Neural-network predictions for real and hypothetical materials (not first-principles results):

1. orthorhombic Li1 O2 Rb3 (space group #72): ML-r²SCAN IR intensity summed over all modes 2262 km/mol
2. orthorhombic Ge3 In1 N7 Y2 (space group #36): ML-r²SCAN IR intensity summed over all modes 14224 km/mol
3. rhombohedral F6 Ga1 Nb1 (space group #148): ML-r2SCAN and HSE06 IR intensity summed over all modes 3359 km/mol
4. hexagonal N5 Sc1 Si3 (space group #194): ML-r2SCAN and HSE06 IR intensity summed over all modes 12002 km/mol
5. orthorhombic Ba1 Hf3 O10 Pr2 (space group #63): ML-r²SCAN IR intensity summed over all modes 16317 km/mol
6. tetragonal O9 Sb1 V3 (space group #137): ML-r2SCAN+U and HSE06 IR intensity summed over all modes 15760 km/mol
7. tetragonal Ba1 Cr1 F4 (space group #140): ML-r2SCAN+U and HSE06 IR intensity summed over all modes 1422 km/mol
8. trigonal C2 Ca1 Ga2 (space group #164): ML-r²SCAN IR intensity summed over all modes 6163 km/mol